Ba₂P₂Se₆ (No. 14); ML-r2SCAN and r2SCAN+rVV10; static dielectric constant: 9.5
Ba₂Si₅N₈ (No. 31); ML-DFT (r2SCAN); static dielectric constant: 11.7
WAgBa₂O₆ (No. 12); ML-r2SCAN and HSE06; static dielectric constant: 29.6
VCuNaO₄ (No. 107); ML-r2SCAN+U and HSE06; static dielectric constant: 10.4
AuNa₃O₃ (No. 136); ML-DFT (r2SCAN); static dielectric constant: 7.1
NaGeP (No. 160); ML-HSEsol; static dielectric constant: 11.7
CdSrP₂O₇ (No. 2); ML-DFT (r2SCAN); static dielectric constant: 9.1
Y₂SrSe₄ (No. 63); ML-r2SCAN and r2SCAN+rVV10; static dielectric constant: 16.5
AlTa(PO4)2(WO4) (Cc); ML-DFT (r2SCAN); static dielectric constant: 11.1
ZnSr₃F₈ (No. 136); ML-DFT (r2SCAN); static dielectric constant: 7.9
V₂LiTlO₆ (No. 15); ML-DFT (r2SCAN); static dielectric constant: 11.4
TiSc₂O₅ (No. 62); ML-hybrid DFT (HSE06); static dielectric constant: 25.8
Bi₂GdO₄Cl (No. 123); ML-r2SCANh; static dielectric constant: 25.2
FeNa₃F₆ (No. 14); ML-r2SCAN+U and HSE06; static dielectric constant: 8.1
SnCaO₃ (No. 74); ML-DFT (r2SCAN); static dielectric constant: 19.1
ZrLu₂O₅ (No. 1); ML-PBE0; static dielectric constant: 13.8